Note: every value here is a machine-learned estimate of the named method's result; none was calculated or measured. Some random noise has been added.

Evaluating the interface segregation energy (referenced to the dopant inside the semiconductor, negative if the best interface site attracts it) for the Nb interstitial where Ta3Au (relaxed from COD 1510309) meets Si(110) (remark: an idealized interface) with estimated r2SCAN gives about -2.6 eV.
This section concerns an interstitial Zn atom at the Mo3Ge/Si(111) interface (remark: an idealized interface), whose segregation energy (negative when the best interface site is more stable than a site inside the semiconductor) in estimated r2SCAN is -2.34 eV.
System: the Zn_i defect at the interface of IrGe on Si(111) (remark: an idealized interface); functional: estimated r2SCAN; interfacial dopant segregation energy: -2.7 eV.
The segregation energy obtained with estimated r2SCAN for the Mo interstitial at the interface that SiGe(110) forms with Sc3Si5 (remark: an idealized interface) is -2.1 eV.
With the estimated r2SCAN functional, the segregation energy per dopant atom for one Ta atom in an interstitial position at the interface that Si(111) forms with Sn (white tin) (remark: an idealized interface) works out to -1.7 eV.
Applied to one Cr atom in an interstitial position at the interface of Si(001) with an overlayer of La (remark: an idealized interface), estimated r2SCAN gives the energy of segregation (dopant at the optimal interface site minus dopant in the semiconductor) as about -2.0 eV.
The value we adopt for the estimated r2SCAN segregation energy (final minus initial energy as the dopant leaves the semiconductor interior for the best interface site) of Al at an interstitial site placed at the PdGa5 (relaxed from COD 1522867)-on-Si(001) interface (remark: an idealized interface) is -2.3 eV.
